# Machine-learning estimates for known or invented materials (not calculations)

formula  symmetry  method  shear modulus [GPa]
Al₃Mg₅BaNa₃P₈  P1, No. 1  ML-DFT (r2SCAN)  30.4
AuCs₄Br₂Cl  P2/m, No. 10  ML-r²SCAN+rVV10  5.7
CoTb₅Sb₃  P6₃/mcm, No. 193  ML-r²SCAN+rVV10  40.1
Bi4Nb4O15Cl2  P-1  ML-DFT (r2SCAN)  44.2
Ga₂ZnSiN₄  I-42m, No. 121  ML-DFT (r2SCAN)  120
Pd13Zn3  R-3m  ML-DFT (r2SCAN)  47.7
GaSc₃C₃  R-3m, No. 166  ML-r²SCAN+rVV10  83
Rh3PdSn5  Pbam  ML-DFT (r2SCAN)  48.1
YMgO₃  Cmcm, No. 63  ML-r²SCAN+U  54
ThH₂Se₃O₁₂  P-1, No. 2  ML-DFT (r2SCAN)  21.9
NiPd3O6  R3  ML-r²SCAN+U  74
Mn₃LiB₈  P6/mmm, No. 191  ML-DFT (r2SCAN)  147
Mg₃Sc₅Sb₁₀Os₁₂  Cm, No. 8  ML-DFT (r2SCAN)  71
Ta₂SnP₁₅Pd₄₈Rh₂  Pmmm, No. 47  ML-DFT (r2SCAN)  45.9
V₂ZrSrO₈  C2/c, No. 15  ML-r²SCAN+rVV10  36.3
Zn₃RhCa  P-3m1, No. 164  ML-DFT (r2SCAN)  22.5
Mg₃PtSr₄  Pmm2, No. 25  ML-DFT (r2SCAN)  11.1
Zn₄ScC₂N  R3m, No. 160  ML-DFT (r2SCAN)  77
CoMg₁₅O₁₆  P4/mmm, No. 123  ML-r²SCAN+U  131
Zn₃Be₁₀Zr₃  Immm, No. 71  ML-DFT (r2SCAN)  107
AlLa₂N₃  I-4m2, No. 119  ML-r²SCAN+rVV10  62
InCu₃Ni₂  P-3m1, No. 164  ML-DFT (r2SCAN)  45.9
Mn3GaNi12Sn4Rh4  C2/m  ML-DFT (r2SCAN)  72
PtPdCuS₄  Imma, No. 74  ML-r²SCAN+rVV10  37.0